C2 Ca1 N2 S2 (C2/c, #15), interstitial H, in the growth regime where the defect forms most readily | ML-r²SCAN with HSE06 band edges (remark: further charges may be stable) | defect formation enthalpy with the Fermi energy at midgap: 1.88 eV
NaCl-type LuN, Lu self-interstitial, in the growth regime where the defect forms most readily | ML-r²SCAN with HSE06 band edges (remark: further charges may be stable) | defect formation enthalpy with the Fermi energy at midgap: 5.79 eV
As4 Be1 Mg1 Sn2 (I-4, #82), interstitial Li | an ML model of the study of a defect (r²SCAN+rVV10, against HSE06's band edges) (remark: further charges may be stable) | E_f(defect) at EF = (EV + EC)/2 for the most favorable chemical potentials: 0.54 eV
Cr2 K1 O8 Sc1 (P-3m1, #164), K self-interstitial, in the growth regime where the defect forms most readily | ML-r²SCAN with HSE06 band edges (remark: further charges may be stable) | defect formation enthalpy with the Fermi energy at midgap: -0.15 eV
As2 Ge1 Mg1 (P4/m, #83), O on the As site, in the growth regime where the defect forms most readily | ML-r²SCAN with HSE06 band edges (remark: further charges may be stable) | defect formation enthalpy with the Fermi energy at midgap: 2.60 eV
Cu2BeGeSe4 (I-42m), F on Se's site, in the growth that favours it most | ML-r²SCAN with HSE06 band edges (remark: further charges may be stable) | defect formation enthalpy with the Fermi energy at midgap: 2.09 eV
As2 O3 (P21, #4), interstitial H | an ML model of the study of a defect (r²SCAN+rVV10, against HSE06's band edges, with one trapped carrier's self-interaction removed) (remark: further charges may be stable) | E_f(defect) at EF = (EV + EC)/2 for the most favorable chemical potentials: 1.37 eV
Ag1 Ga1 Te4 Zn2 (I-42m, #121), interstitial Al | an ML model of the study of a defect (r²SCAN+rVV10, against HSE06's band edges) (remark: further charges may be stable) | E_f(defect) at EF = (EV + EC)/2 for the most favorable chemical potentials: 2.87 eV
Ba3 I1 In1 Se4 (I4/mcm, #140), Ba vacancy, in the growth regime where the defect forms most readily | ML-r²SCAN+rVV10 with HSE06 band edges (remark: further charges may be stable) | defect formation enthalpy with the Fermi energy at midgap: 0.22 eV
Ac2 S5 Sn1 (Pbam, #55), interstitial Mg, in the growth regime where the defect forms most readily | ML-r²SCAN with HSE06 band edges (remark: further charges may be stable) | defect formation enthalpy with the Fermi energy at midgap: 0.53 eV
ordered ZnTe0.5Se0.5 (R3m, #160), interstitial H | an ML model of the study of a defect (r²SCAN+rVV10, against HSE06's band edges) (remark: further charges may be stable) | E_f(defect) at EF = (EV + EC)/2 for the most favorable chemical potentials: 2.03 eV
Rb2 Sn1 Te4 (P-1, #2), antisite Sn on the Rb sublattice, in the growth regime where the defect forms most readily | ML-r²SCAN+rVV10 with HSE06 band edges (remark: further charges may be stable) | defect formation enthalpy with the Fermi energy at midgap: 0.76 eV
Pt3 Se8 Ta2 (Pbam, #55), Nd on the Pt site, in the growth regime where the defect forms most readily | ML-r²SCAN with HSE06 band edges (remark: further charges may be stable) | defect formation enthalpy with the Fermi energy at midgap: 2.00 eV
Se1 Zn1 (P63mc, #186), Al on the Zn site, in the growth regime where the defect forms most readily | ML-r²SCAN with HSE06 band edges (remark: further charges may be stable) | defect formation enthalpy with the Fermi energy at midgap: -0.26 eV
O6 Sc1 Y3 (Cmc21, #36), Zr on the Sc site, in the growth regime where the defect forms most readily | ML-r²SCAN with HSE06 band edges (remark: further charges may be stable) | defect formation enthalpy with the Fermi energy at midgap: -1.14 eV
Ga1 N1 O1 Zn1 (Pccm, #49), antisite Ga on the N sublattice, in the growth regime where the defect forms most readily | ML-r²SCAN with HSE06 band edges (remark: further charges may be stable) | defect formation enthalpy with the Fermi energy at midgap: 4.61 eV
Be15 S16 V1 (R3m, #160), vanadium self-interstitial, in the growth regime where the defect forms most readily | ML-r²SCAN with HSE06 band edges (remark: further charges may be stable) | defect formation enthalpy with the Fermi energy at midgap: 2.99 eV
Y2SnS5 (Pbam), Al on Sn's site, in the growth that favours it most | ML-r²SCAN with HSE06 band edges (remark: further charges may be stable) | defect formation enthalpy with the Fermi energy at midgap: 1.10 eV
Ga2 O3 (C2/m, #12), interstitial H | an ML model of the study of a defect (r²SCAN, against HSE06's band edges) (remark: further charges may be stable) | E_f(defect) at EF = (EV + EC)/2 for the most favorable chemical potentials: -0.04 eV
ordered BeTe0.25Se0.75 (R3m, #160), interstitial Co | an ML model of the study of a defect (r²SCAN+rVV10, against HSE06's band edges) (remark: further charges may be stable) | E_f(defect) at EF = (EV + EC)/2 for the most favorable chemical potentials: 2.70 eV
C4H8Br4O2Sn (Pbcn, #60), Sn self-interstitial, in the growth regime where the defect forms most readily | ML-r²SCAN+rVV10 with HSE06 band edges (remark: further charges may be stable) | defect formation enthalpy with the Fermi energy at midgap: 2.10 eV
As5 Co5 Ta4 (I-4, #82), S on the As site, in the growth regime where the defect forms most readily | ML-r²SCAN with HSE06 band edges (remark: further charges may be stable) | defect formation enthalpy with the Fermi energy at midgap: 0.97 eV
O4 W1 Zn2 (C2/c, #15), Mg on the Zn site, in the growth regime where the defect forms most readily | ML-r²SCAN with HSE06 band edges (remark: further charges may be stable) | defect formation enthalpy with the Fermi energy at midgap: 1.48 eV
AgZn3GaTe5 (P1), Ga vacancy, in the growth that favours it most | ML-r²SCAN with HSE06 band edges (remark: further charges may be stable) | defect formation enthalpy with the Fermi energy at midgap: 1.03 eV
Al1 P1 Sn1 Sr2 (P21/m, #11), antisite Sn on the P sublattice, in the growth regime where the defect forms most readily | ML-r²SCAN+rVV10 with HSE06 band edges (remark: further charges may be stable) | defect formation enthalpy with the Fermi energy at midgap: 1.30 eV
Be1 Cd3 S4 (I-42m, #121), Pb on the Cd site | an ML model of the study of a defect (r²SCAN, against HSE06's band edges) (remark: further charges may be stable) | E_f(defect) at EF = (EV + EC)/2 for the most favorable chemical potentials: 0.71 eV
Ga2AlSb3 (I-4m2), Ga on Al's site, in the growth that favours it most | ML-r²SCAN+rVV10 with HSE06 band edges (remark: further charges may be stable) | defect formation enthalpy with the Fermi energy at midgap: -0.04 eV
CdGaSbSe (R3m), interstitial N, in the growth that favours it most | ML-r²SCAN+rVV10 with HSE06 band edges (remark: further charges may be stable) | defect formation enthalpy with the Fermi energy at midgap: 3.36 eV
O2 Se1 (P41212, #92), Au on the Se site | an ML model of the study of a defect (r²SCAN, against HSE06's band edges) (remark: further charges may be stable) | E_f(defect) at EF = (EV + EC)/2 for the most favorable chemical potentials: 1.89 eV
SiO2 (P3221), Nb on Si's site, in the growth that favours it most | ML-r²SCAN with HSE06 band edges (remark: further charges may be stable) | defect formation enthalpy with the Fermi energy at midgap: 1.74 eV
K1 Sc1 Se2 (R-3m, #166), P on the Se site | an ML model of the study of a defect (r²SCAN+rVV10, against HSE06's band edges, with one trapped carrier's self-interaction removed) (remark: further charges may be stable) | E_f(defect) at EF = (EV + EC)/2 for the most favorable chemical potentials: 0.87 eV
O5 Sr3 Zr1 (P6422, #181), O vacancy, in the growth regime where the defect forms most readily | ML-r²SCAN with HSE06 band edges (remark: further charges may be stable) | defect formation enthalpy with the Fermi energy at midgap: -1.31 eV